formula	theory	remark	density [g/cm³]
melt-quenched amorphous Hf0.7Zr0.15Sr0.11Ti0.04O1.89	ML-r2SCAN+rVV10	a learned potential made the glass	8.07
amorphous Si53Al26Ta12P9 oxide	ML-r2SCAN+rVV10	a learned potential made the glass	3.01
melt-quenched amorphous HfLaOxNy (Hf:La = 52:48, O:N = 50:50)	ML-r2SCAN+rVV10	a learned potential made the glass	7.91
melt-quenched amorphous Si0.73B0.15Zr0.12O1.925	ML-r2SCAN+rVV10	a learned potential made the glass	2.48
melt-quenched amorphous Te0.48Si0.36Ba0.1Al0.06O1.87	ML-r2SCAN+rVV10	a learned potential made the glass	4.37
melt-quenched amorphous Y0.38Hf0.27Zr0.21Si0.14O1.81	ML-r2SCAN+rVV10	a learned potential made the glass	6.10
melt-quenched amorphous Al0.47Li0.29Zn0.14Hf0.1O1.19	ML-r2SCAN+rVV10	a learned potential made the glass	4.07
amorphous Si73Hf27 oxide	ML-r2SCAN+rVV10	a learned potential made the glass	3.84
melt-quenched amorphous Ge32S58Se10	ML-r2SCAN+rVV10	a learned potential made the glass	2.86
melt-quenched amorphous Bi0.74Te0.1Si0.09Zn0.07O1.56	ML-r2SCAN+rVV10	a learned potential made the glass	7.65
amorphous Ba89Zr11 oxide	ML-r2SCAN+rVV10	a learned potential made the glass	5.44
melt-quenched amorphous P17Se83	ML-r2SCAN+rVV10	a learned potential made the glass	3.94
amorphous Sn87Ge8Zr5 oxide	ML-r2SCAN+rVV10	a learned potential made the glass	6.35
amorphous Ge34Zn33Ta19Si14 oxide	ML-r2SCAN+rVV10	a learned potential made the glass	5.17
amorphous Sb41Si28Se31	ML-r2SCAN+rVV10	a learned potential made the glass	4.63
melt-quenched amorphous SiCaOxNy (Si:Ca = 84:16, O:N = 26:74)	ML-r2SCAN+rVV10	a learned potential made the glass	2.91
melt-quenched amorphous As33Ga3Te64	ML-r2SCAN+rVV10	a learned potential made the glass	5.43
melt-quenched amorphous Ba0.53Si0.35B0.12O1.41	ML-r2SCAN+rVV10	a learned potential made the glass	4.40
amorphous In0.94Ge0.06Ox	ML-r2SCAN+rVV10	a learned potential made the glass	6.77
amorphous P85Sr12Hf3 oxide	ML-r2SCAN+rVV10	a learned potential made the glass	2.87
a-B9Co80Ti11	ML-DFT-r2SCAN	a learned potential made the glass	8.12
melt-quenched amorphous Te0.66Sr0.12W0.11Mg0.11O1.88	ML-r2SCAN+rVV10	a learned potential made the glass	5.47
melt-quenched amorphous Ge20Se13Sn15Te52	ML-r2SCAN+rVV10	a learned potential made the glass	5.53
melt-quenched amorphous As59Ge11Se30	ML-r2SCAN+rVV10	a learned potential made the glass	4.58
melt-quenched amorphous Y0.53Ta0.29Hf0.12Sr0.06O1.82	ML-r2SCAN+rVV10	a learned potential made the glass	6.72
melt-quenched amorphous Zn0.58Bi0.38In0.04O1.21	ML-r2SCAN+rVV10	a learned potential made the glass	7.17
a-Sn21Y79	ML-DFT-r2SCAN	a learned potential made the glass	5.05
amorphous Sn59Y19Ta15Zn7 oxide	ML-r2SCAN+rVV10	a learned potential made the glass	6.60
melt-quenched amorphous MgAlSiCaOxNy (Mg:Al:Si:Ca = 45:29:14:12, O:N = 89:11)	ML-r2SCAN+rVV10	a learned potential made the glass	2.93
melt-quenched amorphous Ta0.75W0.25O2.625	ML-r2SCAN+rVV10	a learned potential made the glass	6.81
melt-quenched amorphous Al10Ge27Se33Te30	ML-r2SCAN+rVV10	a learned potential made the glass	4.77
melt-quenched amorphous Mg0.88Zr0.12O1.12	ML-r2SCAN+rVV10	a learned potential made the glass	3.37